Estimates, from a fitted model

# ML-estimated band gap [electron volts]; ML-estimated Debye temperature [K]; ML-estimated atomic volume [Å³]; ML-estimated elastic modulus [GPa]; ML-estimated dielectric constant ε_∞
In0.3Ga0.7Ti4S8: 0.38 363 19.2 86 10.7
PbBiO2I0.98Br0.02: 2.4 164 22 52 6.6
H32N46: 5.2 271 9.8 13.3 2.52
TiAg3LiS4: 2.1 212 22 35.4 5.4
Lu2Ir2FeS7: 0.79 264 19.4 101 10.0
RbI0.15Cl0.85: 7.1 152 38 17.7 2.26
TiCu3AgS4: 1.6 286 18.5 73 7.4
Fe1.9Co0.1O3: 2.1 572 10.1 205 6.6
TlGeAuS3 (C2/m): 2.1 150 24 29.8 7.2
Ga0.98Al0.02Sb: 0.74 271 29 80 14.2
Ca3B2P4: 1.8 400 21 79 7.4
Gd1.8Y0.2SrAl2O7 (I4/mmm): 5.9 567 11.4 259 4.02
Cu3ZrNaS4: 2.3 267 20 55 5.7
K2TiTl2Se0.1S3.9: 2.1 167 28 26.8 5.2
Be2BaGe2O7: 5.5 474 12.2 136 3.04
RhLiS2O6: 2.7 357 12.4 65 3.61
GaRbO3: 4.1 277 16.4 52 2.69
Ga2Y6ZrCaO15: 5.4 491 13.5 171 3.70
Mn0.43Zn0.57TiO3: 2.4 523 10.7 177 4.94
KSbO2: 2.9 243 19.1 39.6 3.46
AgSrPS4: 3.1 249 23 46.8 5.2
LuAgK2Br6: 4.1 139 32 21.8 3.18
ZrTl1.96K0.04Se3: 0.8 154 28 39.6 10.2
Ba2Sb0.2As1.8S5: 2.1 216 27 39.8 5.6
In2Te2.14Se0.86: 1.1 161 34 32.1 7.7
SmFe2KO5: 1.9 445 12.7 163 4.93
TiSc2Eu2Cs2S8: 1.5 243 26 63 5.5
CaAlS4 (P-42c): 3.1 339 22 58 4.87
FePtS6: 1.1 332 18.2 91 11.4
Ba4Se3S: 3.4 211 35 60 4.67
Ca4P2Se: 1.9 358 25 78 6.9
NaLaTe2O6: 3.9 275 16.1 62 3.82